According to ML-r²SCAN+rVV10, the (001) surface of ScTl3 in I4/mmm has a work function Φ of 3.84 eV.

According to ML-r²SCAN, the (2 1 1) facet of Re3Co in Pm-3n, #223 has a work function Φ of 4.74 eV.

At the ML-r²SCAN level, the (1 1 0) facet of WFeAl2 in Cmcm, #63 shows a work function Φ of 4.40 eV.

According to ML-r²SCAN, the (111) surface of Ta3Mo3C in Fd-3m has a work function Φ of 4.46 eV.

At the ML-r²SCAN level, the (20-23) surface of CaIn2As2 in P63/mmc shows a work function Φ of 3.64 eV.

According to ML-r²SCAN, the (112) surface of Sr8AsN4 in I4 has a work function Φ of 2.34 eV.

At the ML-r²SCAN+rVV10 level, the (01-12) facet of Ti3Fe5ZnSn3 in P3m1, #156 shows a work function Φ of 4.26 eV.

At the ML-r²SCAN level, the (001) surface of Sc2RhAu in P4/mmm shows a work function Φ of 4.23 eV.